These notes report only estimates from a machine-learned model of what the named methods would give, not calculations or measurements. Some random noise has been added.

Using ML-estimated r2SCAN, we find that the bulk-to-interface segregation energy for the Cu_i defect at the boundary between Ge(001) and a film of LaSi2 (remark: an idealized interface) is about -2.3 eV.
[ML-estimated r2SCAN] The segregation energy per dopant atom for substitutional P at the interface of Ge(001) with an overlayer of YSi (CrB type) (remark: an idealized interface) is -1.5 eV.
The entry for an interstitial H atom where Ta5Si3 meets Ge(001) (remark: an idealized interface) records the ML-estimated r2SCAN dopant segregation energy (best interface site relative to the semiconductor interior, negative if the interface is preferred) as about -1.3 eV.
Q: What is the ML-estimated r2SCAN bulk-to-interface transfer energy (dopant energy at the best interface site minus that in the semiconductor) for the ZrCr2/Si(001) heterointerface hosting a substitutional Sn atom (remark: an idealized interface)? A: -0.5 eV.
For the segregation energy per dopant atom of Se substituting for Si placed at the RhGe-on-Si(001) interface (remark: an idealized interface), ML-estimated r2SCAN yields -1.9 eV.
In the case of the H_i defect at the interface between Er (hcp) and SiGe(001) (remark: an idealized interface), the bulk-to-interface segregation energy from ML-estimated r2SCAN is -2.0 eV.
What does ML-estimated r2SCAN give for the interfacial segregation energy of a single C interstitial at the plane of contact between amorphous Al2O3 and Si3Ge(001) (remark: an idealized interface; a learned potential made the glass)? -3.7 eV.
ML-estimated r2SCAN predicts the best-site segregation energy (interface minus semiconductor interior) for one C atom in place of a host Ge atom at the interface that Ge(110) forms with Zr5Ge3 (remark: an idealized interface) to be -2.0 eV.
Here the segregation energy per atom (most stable interface position minus a position inside the semiconductor) for the Mn interstitial located at the Si(111)/IrGe boundary (remark: an idealized interface) is given by ML-estimated r2SCAN as -1.1 eV.
The ML-estimated r2SCAN value of the solute segregation energy (energy with the dopant at its preferred interface site less that with it in the semiconductor) for an interface between Ti2Cu3 and Si(110) containing Sb occupying one Si site (remark: an idealized interface) is -0.9 eV.
With ML-estimated r2SCAN, the dopant segregation energy for the Fe interstitial where Pb meets Si(111) (remark: an idealized interface) is -0.72 eV.
If ML-estimated r2SCAN is used for the Be-on-Si substitution at the plane of contact between Mo3Ga and Si(110) (remark: an idealized interface), the resulting interfacial dopant segregation energy is -2.6 eV.
Note on a substitutional In atom located at the Si(001)/HfSn boundary (remark: an idealized interface): segregation energy per atom (most stable interface position minus a position inside the semiconductor) with ML-estimated r2SCAN is about -1.24 eV.
If ML-estimated r2SCAN is used for one Au atom in an interstitial position sitting between the VGe2 film and the Si(110) surface (remark: an idealized interface), the resulting interface segregation energy (lowest-energy interface site minus semiconductor bulk site) is about -3.0 eV.
For the segregation energy (minimum dopant energy over interface sites minus its energy within the semiconductor) for an interstitial Ni atom in the interfacial region of amorphous Lu0.8Ti0.2O1.6/Si(001) (remark: an idealized interface; a learned potential made the glass), the ML-estimated r2SCAN value is about 0.1 eV.
